According to ML-DFT-r2SCAN, the (110) face of Cr2Si3 (I4/mmm, tetragonal) has an E_surf of 1.70 J m-2.
According to ML-DFT-r2SCAN, the (110) face of KBi4Cs3W8O32 (P-1, triclinic) has an E_surf of 0.30 J m-2.
According to ML-r2SCAN+rVV10, amorphous calcium tungsten gallium oxide (W/(Ca+W+Ga) = 0.26, Ga/(Ca+W+Ga) = 0.26) (remark: a learned potential made the glass) has an energy of formation ΔEf of -2.63 eV/atom.
According to ML-r2SCAN+rVV10, a-SiAlBTeON (20.8 at.% Si, 10.2 at.% Al, 4.5 at.% B, 2.3 at.% Te, 49.7 at.% O and 12.4 at.% N) (remark: a learned potential made the glass) has a material density of 2.75 g/cm3.
According to ML-DFT-HSE06, Sc3Ga5O12 (Pm, monoclinic) has a predicted band gap of 4.95 eV.
At the ML-r2SCAN+rVV10 level, CaLa4Sb5 (Immm, orthorhombic) shows an unscreened plasma frequency of 2.25 eV.
According to ML-DFT-r2SCAN, amorphous Ta63Si33Ti4 oxide (remark: a learned potential made the glass) has a per-atom formation energy of -2.92 eV/atom.
At the ML model of a dielectric-dependent hybrid with spin–orbit coupling level, β-Al0.75Ga1.25O3/β-Al1.5In0.25Ga0.25O3 on β-Al0.25Ga1.75O3(010) (remark: this method failed a lab check) shows a valence-band edge of β-Al0.75Ga1.25O3 above that of β-Al1.5In0.25Ga0.25O3 of 0.22 eV.
At the ML-r2SCAN+rVV10 level, P-3m1 Ni2In3(0001) on P63/mmc Zn(0001) (remark: this method failed a lab check) shows an interfacial work of separation of 1.52 J m-2.
At the ML-DFT-r2SCAN level, MgRh2O4 (Pnma, orthorhombic) shows an effective mass (holes) of 4.9 m0.
At the ML-r2SCAN+rVV10 level, a film of TaS2 (0001) [P6_3/mmc] on BaSnO3 (100) [Pm-3m] (remark: this method failed a lab check) shows an interfacial work of separation of 0.57 J m-2.
At the ML-DFT-r2SCAN level, amorphous W73Nb23Hf4 oxide (remark: a learned potential made the glass) shows a static dielectric constant ε0 of 12.8.
According to ML-DFT-r2SCAN, amorphous Ni83Nb17 oxynitride with 32% N (remark: a learned potential made the glass) has a static dielectric constant ε0 of 17.5.
According to ML-DFT-r2SCAN, C and V on each other's sites in vanadium carbide (VC) (Fm-3m, cubic) (charge: 0) has an energy required to interchange two atoms on nearby lattice sites of 11.64 eV.
At the ML-DFT-r2SCAN level, TaAg4MoAu (P63mc) shows a predicted band gap of 0.00 eV.
According to ML-HSEsol, BaSr3In2Te2O5 (C2/m, monoclinic) (remark: without LO-TO splitting) has a highest Γ-point phonon frequency of 630 1/cm.
At the ML-r2SCAN+rVV10 level, a-Te-Ge-Sb (20 at.% Ge and 11 at.% Sb, balance Te) (remark: a learned potential made the glass) shows a modulus of elasticity of 21.2 GPa.
According to ML-DFT-r2SCAN, TbGd2Zr9F45 (P4322) (remark: 4f levels left out) has a predicted band gap of 6.13 eV.
According to ML-r2SCAN with HSE06 band edges, Pt7Cu on β-Ga2O3(001) (remark: this method failed a lab check) has a φBn of 1.47 eV.
According to ML-DFT-r2SCAN, Fe-Co-Al metallic glass (15 at.% Co and 13 at.% Al, balance Fe) (remark: a learned potential made the glass) has a material density of 7.21 g/cm3.
According to ML-DFT-r2SCAN, Fr2Mo2O7 (P-1) (temperature: 300) has a directionally averaged lattice thermal conductivity κl at 300 K for a monoisotopic composition (Peierls–Boltzmann equation, r2SCAN) of 0.55 W/mK.
According to ML-r2SCAN+rVV10, a film of In (110) [I4/mmm] on Ba3V2O8 (01-12) [R-3m] (remark: this method failed a lab check) has an interfacial work of separation of 0.52 J m-2.
According to ML-DFT-HSE06, S-site N (N_{S}) in Ga5As3S3 (Pmm2, orthorhombic) (remark: further charges may be stable) has an acceptor ionization energy (0/−) of 0.23 eV.
According to ML-DFT-r2SCAN, the (100) surface of Lu4Mg6Ti10N19 (P2/m) has an E_surf of 1.20 J m-2.